A fitted model's guesses (not first-principles results)

| Compound | Space group | Method | Remark | Result |
|---|---|---|---|---|
| AgScSe2 | R-3m, #166 | ML-r2SCAN, quasi-harmonic to first order | - | mean linear thermal expansion at 300 K by r2SCAN 18.4 10⁻⁶/K |
| amorphous Ba53Al24Sr23 oxide | - | ML-r2SCAN with HSE06's shift | a learned potential made the glass; this method failed a lab check | predicted Tauc gap 4.10 eV |
| ScTi2In | P4/mmm | ML-r2SCAN | - | energy of formation -0.22 eV per atom |
| Ca2Zn2Co8Sn11 | P4bm | ML-r2SCAN | - | resistivity at 300 K 60 μΩ cm |